Properties predicted by machine learning

ML-r2SCAN+rVV10 run on HgCd2BeTe4 in P-42m finished: estimated lowest direct bandgap = 1.13 eV
ML-r2SCAN+U shifted to the HSE06 gap run on CoGaF₆ in P-1, No. 2 finished: direct absorption coefficient at 589 nm = 0.0 per μm
ML-r2SCAN+rVV10 run on Sn₃Se₂ in P-3m1, No. 164 finished: ω_p,min = 1.81 eV
ML-r2SCAN+U run on K4V2O5Se2 in C2/m, (001) surface, from the bulk band edges finished: E_vac − E_CBM = 2.72 eV
ML-HSE06 hybrid DFT run on Ba6Hf9N16 in I-42m finished: ρ = 8.25 g/cm^3
ML-r2SCAN meta-GGA run on LiAl₅CuPt₄ in P2₁, No. 4 finished: lowest of the three principal unscreened plasma energies = 3.68 eV
ML-r2SCAN+rVV10 run on Y₇HfGa₄Bi₄C₄ in Cm, No. 8 finished: imaginary part of the interband dielectric function at 3 eV = 14.8
ML-r2SCAN+U run on FrFe₂P₅O₁₆ in Pc, No. 7 finished: largest on-site spin moment (sphere-integrated) = 4.11 μ_B
ML-r2SCAN+rVV10 run on MgGe₄Te₅ in R-3m, No. 166 finished: F_vib(1000 K) = -509 meV per atom
ML-r2SCAN meta-GGA run on Y₂RuMnSi₂ in P-4m2, No. 115 finished: D(E_F) = 0.469 per eV per atom
ML-r2SCAN with HSE06 band edges run on AgZn₂GaSe₄ in I-42m, No. 121, Co replacing Zn (Co(Zn)), at the allowed chemical potentials that minimize its formation energy (remark: further charges may be stable) finished: formation energy (charge 0, Fermi level at VBM) = 0.06 eV
ML-r2SCAN meta-GGA run on Sr₃NbPd₁₂ in P4/mmm, No. 123 finished: imaginary part of the interband dielectric function at 1 eV = 25.8
ML-DFT (PBEsol) run on FeGeSi in R3m finished: V/N = 14.0 Å³ per atom
ML-r2SCAN+rVV10 run on Ge₀.₀₄Si₀.₁₆Sb₀.₁₈S₀.₆₂ glass (remark: a learned potential made the glass) finished: average distance between bonded atoms = 2.308 angstrom
ML-r2SCAN meta-GGA run on La₂Hg₇ in P-3m1, No. 164 finished: imaginary part of the interband dielectric function at 1.25 eV = 30.1
ML-r2SCAN meta-GGA run on LaIrO₃ in Pnma, No. 62 finished: estimated lowest direct bandgap = 1.22 eV
ML-r2SCAN+rVV10 run on KCs3I4 in Cmmm finished: ΔE_f with SOC = -1.73 eV atom⁻¹
ML-r2SCAN meta-GGA run on Hf4Mn6Al3Fe2Ni5 in I-4 finished: inverse volume compressibility = 128 GPa
ML-r2SCAN meta-GGA run on AuInSn₃ in C2/m, No. 12 finished: imaginary part of the interband dielectric function at 3 eV = 10.4
ML-r2SCAN with HSE06 band edges run on interface between TiRu and Ge(110) (remark: this method failed a lab check) finished: φ_Bp = 0.15 eV
ML-r2SCAN + SOC run on KSn(SO₄)F in P-1, No. 2 finished: spin-splitting coefficient α for conduction electrons = 0.0000 eV Å
ML-r2SCAN meta-GGA run on Mg2Pt2Al in Immm finished: ρλ along the worst axis = 20.3 ×10⁻¹⁶ Ω m²
ML-r2SCAN shifted to the HSE06 gap + SOC run on NdInSiO₅ in C2/c, No. 15 finished: direct-transition absorption onset at α = 1 × 10⁴ cm⁻¹ = 5.10 eV
ML-r2SCAN+rVV10 run on Pb₄SnS₅ in R-3m, No. 166 finished: V/N = 25.8 Å³ per atom
ML-r2SCAN meta-GGA run on PrPt3In6 in P21/m finished: Pugh's ratio B/G = 3.01
ML-r2SCAN meta-GGA run on Ba₇Eu₃Cu₆Ag₅ in I4mm, No. 107 finished: V/N = 30.7 Å³ per atom
ML-r2SCAN meta-GGA run on LaAl₂Pt₂Rh₆Au₄ in Cm, No. 8 finished: R at λ = 633 nm = 62.0 %
ML-r2SCAN+U run on Cu₄OF₆ in C2/c, No. 15 finished: inverse volume compressibility = 73 GPa
ML-r2SCAN shifted to the HSE06 gap run on RbAu3S2 in C2/m finished: static electronic birefringence = 0.35
ML-r2SCAN meta-GGA run on CaZn₂InS in P-31m, No. 162 finished: R at λ = 450 nm = 49.3 %
ML-r2SCAN and HSE06 run on Cu₃(AsO₄)₂ in Fd-3m, No. 227 finished: lattice contribution to the static dielectric constant = 5.5
ML-r2SCAN meta-GGA run on MgHgZn2S4 in I-4 finished: V/N = 22.0 Å³ per atom